{"compound": "interface of In0.875Al0.125P with Al0.5625Ga0.4375As (substrate: GaAs(001))", "method": "ML-HSE06 + spin-orbit coupling", "remark": "this method failed a lab check", "conduction-band offset (second layer minus the first layer) [eV]": 0.35}